These calculated values have been blurred a little, so none is exact.

Within approximate r2SCAN+rVV10 with HSE06 band edges, the conduction band lineup (film measured from the substrate) for R-3m Bi2Te2Se(0001) on I-42d CuPN2(100) comes to -2.66 eV.
For rhombohedral Ba<sub>3</sub>Nb<sub>2</sub>O<sub>8</sub> (0001)/cubic CdF<sub>2</sub> (111), approximate r2SCAN+rVV10 with HSE06 band edges gives the conduction band lineup (film measured from the substrate) as 2.47 eV.
Q: What is the approximate r2SCAN+rVV10 with HSE06 band edges conduction band lineup (film measured from the substrate) for wurtz-stannite Cu<sub>2</sub>MgSiS<sub>4</sub> (010)/monoclinic BiVO<sub>4</sub> (110)? A: about 1.1 eV.
For tetragonal Ba<sub>2</sub>ZrO<sub>4</sub> (001)/tetragonal HgCdTe<sub>2</sub> (001) [zincblende (100)], approximate r2SCAN+rVV10 with HSE06 band edges gives the conduction band lineup (film measured from the substrate) as 3.3 eV.
Approximate r2SCAN+rVV10 with HSE06 band edges conduction band lineup (film measured from the substrate) for Pna21 BiInO3(100) on F-43m ZnSe(110): about 0.43 eV.
With approximate r2SCAN+rVV10 with HSE06 band edges, the conduction band lineup (film measured from the substrate) for C2/m Lu2Si2O7(110) on Fd-3m Si(111) is about 1.40 eV.
For cubic Rb<sub>2</sub>Se (111)/orthorhombic LaFeO<sub>3</sub> (110), the conduction band lineup (film measured from the substrate) expected from approximate r2SCAN+rVV10 with HSE06 band edges is about 0.96 eV.
[approximate r2SCAN+rVV10 with HSE06 band edges] The conduction band lineup (film measured from the substrate) for rhombohedral Bi<sub>2</sub>Te<sub>3</sub> (0001)/trigonal MgAl<sub>2</sub>C<sub>2</sub> (0001) is -2.86 eV.
For tetragonal AgGaS<sub>2</sub> (101)/cubic MgAl<sub>2</sub>O<sub>4</sub> (100), approximate r2SCAN+rVV10 with HSE06 band edges gives the conduction band lineup (film measured from the substrate) as -1.8 eV.
Here the conduction band lineup (film measured from the substrate) for trigonal Ge<sub>2</sub>Sb<sub>2</sub>Te<sub>5</sub> (0001)/cubic SrN<sub>2</sub>O<sub>6</sub> (111) is given by approximate r2SCAN+rVV10 with HSE06 band edges as about -0.29 eV.
Going by approximate r2SCAN+rVV10 with HSE06 band edges, the conduction band lineup (film measured from the substrate) for tetragonal AgInSe<sub>2</sub> (101)/monoclinic CuNbO<sub>3</sub> (110) should be -0.5 eV.
The conduction band lineup (film measured from the substrate) for P-4m2 AlInP2(100) [zincblende (110)] on Pa-3 RuSe2(100), according to approximate r2SCAN+rVV10 with HSE06 band edges, is about 1.3 eV.
For hexagonal WSe<sub>2</sub> (0001)/rhombohedral RbTbSe<sub>2</sub> (0001) (remark: 4f levels left out), the conduction band lineup (film measured from the substrate) expected from approximate r2SCAN+rVV10 with HSE06 band edges is -2.23 eV.
With the approximate r2SCAN+rVV10 with HSE06 band edges functional, the conduction band lineup (film measured from the substrate) for cubic LaP (100)/cubic HfO<sub>2</sub> (111) works out to about -1.8 eV.
